A fitted model's guesses (not calculations).

| Formula | Space group | Case | Method | Result |
|---|---|---|---|---|
| Mg2InSe2 (magnesium indium selenide) | P-6m2, No. 187 | - | ML-PBEsol | ρ(300 K) 45 uOhm cm |
| SmSn2Mn2 | Fddd | (110) surface | ML-r²SCAN | surface energy γ 0.9 J/m² |